Estimated by a model fitted to DFT

Sc(0001)/polar orthorhombic hafnia-structured HfO$_2$(100) by ML-r2SCAN+rVV10 (remark: this method failed a lab check: a work of adhesion's change between two substrates) -> W$_{sep}$ 2.44 J/m^2
YIr$_2$(100) [Fd$\bar{3}$m]/TbMg(100) [Pm$\bar{3}$m] interface by ML-r2SCAN+rVV10 -> W$_{sep}$ 3.94 J/m^2
MgB$_4$(101) [Pnma]/FeSi(100) [P2$_1$3] interface by ML-r2SCAN+rVV10 -> W$_{sep}$ 3.13 J/m^2
MoN(10$\bar{1}$0) [P6$_3$mc]/MoC(10$\bar{1}$0) [P$\bar{6}$m2] interface by ML-r2SCAN+rVV10 -> W$_{sep}$ 4.27 J/m^2
Mo$_2$C(101) [Pbcn]/Hf$_2$S(0001) [P6$_3$/mmc] interface by ML-r2SCAN+rVV10 -> W$_{sep}$ 5.01 J/m^2
Co$_2$FeSi(111) [Fm$\bar{3}$m]/Pd$_3$Te$_2$(021) [Cmcm] interface by ML-r2SCAN+rVV10 -> W$_{sep}$ 3.26 J/m^2
PtCoO$_2$(0001) [R$\bar{3}$m]/Cs$_2$GeF$_6$(111) [Fm$\bar{3}$m] interface by ML-r2SCAN+rVV10 (remark: this method failed a lab check: work of separation) -> W$_{sep}$ 0.41 J/m^2
TaP(001) [I4$_1$md]/Pr$_2$O$_3$(0001) [P$\bar{3}$m1] interface by ML-r2SCAN+rVV10 (remark: this method failed a lab check: work of separation) -> W$_{sep}$ 2.36 J/m^2